Surrogate-model predictions

At the ML-predicted r²SCAN level, migration of the Se_Te–V_Te pair in zinc-blende ZnTe [F-43m] (q = +2) shows a migration barrier of 1.53 eV. At the ML-HSE level, Re on Zr's site next to Si on Zr's site in monoclinic ZrO2 [P21/c] shows a binding energy of the complex (> 0 is attractive) for (Re_Zr-Si_Zr)′ formed from Re_Zr^{×} + Si_Zr′ of 0.22 eV. According to ML-HSE, the (In_Ca + I_F) complex in α-CaF2 has a binding energy of the complex (> 0 is attractive) for (I_F-In_Ca)′′ formed from I_F′ + In_Ca′ of 0.63 eV. At the ML-HSE level, the (W_Al + Ca_Al) complex in wurtzite AlN [P63mc] shows a binding energy of the complex (> 0 is attractive) for (Ca_Al-W_Al)′ formed from Ca_Al′ + W_Al^{×} of 0.22 eV. According to ML-HSE, the (Fe_i + Be_Ge) complex in zinc-blende SiGe (an ordered alloy) (remark: shallow levels aren't counted) has a (-1/0) charge transition level above the VBM of 0.2 eV. At the surrogate HSE level, the (Na_Hf + La_Hf) complex in ZrHfO4 [Pc] (an ordered alloy) shows a binding energy of the complex (> 0 is attractive) for Fermi level at the host's own trapped hole's level of 0.55 eV. At the ML-predicted HSE level, interstitial Na next to interstitial Si in diamond cubic Si [Fd-3m] shows a binding energy of the complex (> 0 is attractive) for (Na_i-Si_i)^{×} formed from Na_i^{•} + Si_i′ of 1.01 eV. At the ML-estimated HSE level, C on Ge's site next to Li on Ge's site in rutile GeO2 [P42/mnm] shows a binding energy of the complex (> 0 is attractive) for (C_Ge-Li_Ge)′ formed from C_Ge^{×} + Li_Ge′ of 1.24 eV. According to ML-estimated HSE, the (Sr_Hf + Ca_Hf) complex in ferroelectric orthorhombic HfO2 (remark: shallow levels aren't counted) has a (-2/0) charge transition level above the VBM of 1.28 eV. According to ML-estimated HSE, the (Se_O + S_O) complex in alpha-Al2O3 has a binding energy of the complex (> 0 is attractive) for (S_O-Se_O)^{•} formed from S_O^{×} + Se_O^{•} of 0.77 eV. At the surrogate HSE level, the (C_i + Zr_Si) complex in alpha-quartz SiO2 [P3221] shows a binding energy of the complex (> 0 is attractive) for (Zr_Si-C_i)^{•} formed from Zr_Si^{×} + C_i^{•} of 0.52 eV. According to ML-HSE, Ti on In's site next to interstitial Na in InGaZnO4 [P2/m] (an ordered alloy) has a binding energy of the complex (> 0 is attractive) for n-type limit, EF = Ec of -0.24 eV.